Machine-learning estimates, not calculations

| crystal | space group | case | theory | remark | result |
|---|---|---|---|---|---|
| wurtzite GaN | P63mc | Ca atom occupying a Ga site next to a Sc atom occupying a Ga site | estimated HSE06 | shallow levels aren't counted | transition level below conduction band (+1/0) 3.13 eV |
| zinc-blende ZnSe | F-43m | Al substituting for Zn and substitutional O on the Se site on neighbouring sites | ML-predicted HSE06 | - | binding energy evaluated at the valence band's top 0.24 eV |
| monoclinic ZrO2 | P21/c | interstitial Na beside P in place of one Zr atom | estimated HSE06 | shallow levels aren't counted | ε(+2/0) referenced to the valence band edge 3.91 eV |
| diamond cubic Si | - | C_i-Fe_i complex | ML-estimated HSE06 | - | energy lowering upon pairing, C_i(0) + Fe_i(+1) → C_i–Fe_i(+1) 1.09 eV |
| θ-Al2O3 | - | substitutional As on the O sublattice paired with Mo in place of one Al atom | ML-predicted HSE06 | shallow levels aren't counted | energy of the +3/+2 transition below the conduction band bottom 5.55 eV |
| 2H-MoS2 | - | P on S's site next to interstitial K | ML-HSE06 | - | complex binding energy for total charge 0 0.54 eV |
| bulk 2H-WS2 | - | 1NN complex of the Sc_W substitutional defect with a single Sr atom replacing W | ML-HSE06 | shallow levels aren't counted | transition level above valence band (0/-1) 0.23 eV |
| A-La2O3 | - | 1NN complex of Nb substituting for La with one N atom in an interstitial position | ML-predicted HSE06 | - | pair binding energy (Nb_La(0) + N_i(-1) → Nb_La–N_i(-1)) 0.78 eV |
| SiC | P63mc | migration of interstitial In, 4H, charge +3 | surrogate HSE06 | - | migration barrier 2.18 eV |
| germanium | - | complex of substitutional ruthenium on the germanium sublattice and a fluorine atom at an interstitial site | ML-HSE06 | - | binding energy when E_F lies at the valence band's top 0.61 eV |
| bixbyite In2O3 | - | one F atom in place of a host O atom and an extra Cu atom between lattice sites side by side | surrogate HSE06 | - | binding energy (positive if they attract) (F_O(+1) + Cu_i(+2) → F_O–Cu_i(+3)) -0.7 eV |
| zircon (ZrSiO4) | - | Lu at a Zr site next to Mo at a Si site | ML-HSE06 | - | binding energy (positive if they attract) (Fermi level at the valence band's top) 0.38 eV |
| m-HfO2 | - | nearest-neighbor pair of an iron atom occupying a hafnium site and aluminum on the hafnium site | ML-predicted HSE06 | shallow levels aren't counted | +1/0 transition level relative to the CBM (downward) 5.05 eV |
| MgO | - | Y_Mg-V_Mg pair with charge -1, rock-salt | estimated HSE06 | - | migration barrier 2.92 eV |
| quartz-type GeO2 | - | F_O-Ga_Ge complex | ML-predicted HSE06 | - | energy gain upon F_O(+1) + Ga_Ge(-1) → F_O–Ga_Ge(0) 1.63 eV |
| α-quartz SiO2 | - | one Be atom in place of a host Si atom adjacent to S at a site normally held by O | surrogate HSE06 | - | charge-conserving binding energy for Be_Si(-1) + S_O(0) → Be_Si–S_O(-1) 2.33 eV |